{"formula": "Li7YZnP4", "sg": "C2/c", "case": "at 300 K", "xc": "ML-r2SCAN+rVV10", "isotopically pure lattice thermal conductivity [W/(m K)]": 2.11}
{"formula": "amorphous Ta82Fe9Ti9 oxide", "xc": "ML-DFT-r2SCAN", "remark": "a learned potential made the glass", "static dielectric constant": 19.5}
{"formula": "K₂BaPu₃O₁₂", "sg": "P1̄", "xc": "ML-r2SCAN+U", "mean linear thermal expansion at 300 K [ppm/K]": 14.7}
{"formula": "amorphous Si86Ti14 oxynitride with 33% N", "xc": "an ML model of a learned potential", "density [g/cm³]": 2.68}
{"formula": "RbBi5S8", "sg": "C2/m", "xc": "ML-r2SCAN+rVV10", "predicted band gap [eV]": 1.40}
{"formula": "InAl₂Sb₃", "sg": "Cc", "case": "Al vacancy", "xc": "ML-r2SCAN with HSE06 band edges", "remark": "further charges may be stable", "transition level above valence band (0/-1) [eV]": 0.27}
{"formula": "LiTlMgSe₃", "sg": "Cm", "xc": "ML-r2SCAN+rVV10", "mean electron effective mass [m_e]": 0.240}
{"formula": "TeSe₂", "sg": "P1", "case": "neutral Se vacancy, Se-rich", "xc": "ML-r2SCAN+rVV10", "formation energy [eV]": 0.83}
{"formula": "ScMg₂Si₂", "sg": "P4/mbm", "case": "(212) surface plane", "xc": "ML-DFT-r2SCAN", "work function [eV]": 3.91}
{"formula": "YMn₂GeN", "sg": "Cmcm", "case": "Mn_Ge–Ge_Mn double antisite, charge: 0", "xc": "ML-DFT-r2SCAN", "energy to exchange two nearby atoms [eV]": 2.60}
{"formula": "BeGa₄S₇", "sg": "Imm2", "xc": "ML-r2SCAN+rVV10", "mean lattice thermal conductivity with one isotope of each element at 300 K by the Boltzmann equation in r2SCAN [W/(m K)]": 12.9}
{"formula": "Ge₆Sb₄Te₈₃Se₇ glass", "xc": "ML-r2SCAN+rVV10", "remark": "a learned potential made the glass", "density [g/cm³]": 5.61}
{"formula": "(B₂O₃)₀.₆₆₁(TiO₂)₀.₂₆₁(Sc₂O₃)₀.₀₇₈ glass", "xc": "ML-r2SCAN with HSE06's shift", "remark": "a learned potential made the glass; this method failed a lab check", "predicted Tauc gap [eV]": 4.71}
{"formula": "Sr₀.₅Ca₀.₅TiO₃/KTaO₃ heterostructure, pseudomorphic on SrTiO₃(001)", "xc": "an ML model of a dielectric-dependent hybrid+SOC", "remark": "this method failed a lab check", "electron barrier from the first layer into the second [eV]": -0.19}
{"formula": "CaZrB₄", "sg": "P6/mmm", "case": "(0001) surface plane", "xc": "ML-DFT-r2SCAN", "surface energy [J/m2]": 1.73}
{"formula": "Al₀.₁₈₇₅Ga₀.₈₁₂₅P/AlP heterostructure, pseudomorphic on GaAs(001)", "xc": "ML-HSE06+SOC", "remark": "this method failed a lab check", "electron barrier from the first layer into the second [eV]": -0.31}
{"formula": "Ti₆Al₁₀V₄Zn₃Cu₆", "sg": "Imm2", "xc": "ML-DFT-r2SCAN", "plasma frequency [eV]": 1.52}
{"formula": "Si₀.₉₄Sr₀.₀₆O₁.₂₂₅N₀.₄₇₆ glass", "xc": "ML-DFT-r2SCAN", "remark": "a learned potential made the glass", "predicted gap with tail states [eV]": 3.57}
{"formula": "OsRh deposited on amorphous HfO₂", "xc": "ML-DFT-r2SCAN", "remark": "a learned potential made the glass", "unrelaxed work of separation [J/m²]": 1.88}
{"formula": "trigonal PtS₂(0001) on top of orthorhombic CaCl₂(110)", "xc": "ML-r2SCAN+rVV10 with HSE06 band edges", "valence offset (film less substrate) [eV]": 2.86}
{"formula": "Ru₃Ti deposited on amorphous ZrO₂, with 4.5 O/nm² at the interface", "xc": "ML-DFT-r2SCAN", "remark": "a learned potential made the glass; this method failed a lab check", "effective work function [eV]": 4.44}
{"formula": "Cs₂VO(I₂O₇)", "sg": "Pnma", "xc": "ML-r2SCAN+U", "mean electron effective mass [m_e]": 9.2}
{"formula": "P2/c MgWO4(010) on Fm-3m ZrO2(111)", "xc": "ML-r2SCAN+rVV10", "remark": "this method failed a lab check", "work of separation [J/m²]": 1.10}
{"formula": "hexagonal Zr₂InN(0001)/cubic TbN(100)", "xc": "ML-r2SCAN+rVV10", "remark": "this method failed a lab check", "work of separation [J/m²]": 2.30}
{"formula": "Al(001) deposited on K2NiF4-structured Sr₂TiO₄(001)", "xc": "ML-r2SCAN+rVV10 with HSE06 band edges", "electron barrier [eV]": -0.16}
{"formula": "crystalline AuPt deposited on amorphous ZrO₂", "xc": "ML-DFT-r2SCAN", "remark": "a learned potential made the glass", "unrelaxed work of separation [J/m²]": 0.96}
{"formula": "CsLuHf7Cr2SiO24", "sg": "P-1", "xc": "ML-DFT-HSE06", "electronic permittivity": 3.45}
{"formula": "GdPtSn", "sg": "P6̄2m", "xc": "ML-DFT-r2SCAN", "shear modulus [GPa]": 54}
{"formula": "NaSnGeSiAs₃", "sg": "Pnma", "xc": "ML-DFT-HSE06", "predicted band gap [eV]": 1.31}
{"formula": "Ge(110)/TiRh₃ interface", "xc": "ML-r2SCAN with HSE06 band edges", "remark": "this method failed a lab check", "electron barrier [eV]": 0.60}
{"formula": "Cs₂KTlAs₂", "sg": "P1̄", "xc": "ML-r2SCAN+rVV10", "shear modulus [GPa]": 6.8}
{"formula": "Y₆Rh₂In", "sg": "Immm", "xc": "ML-DFT-r2SCAN", "predicted band gap [eV]": 0.00}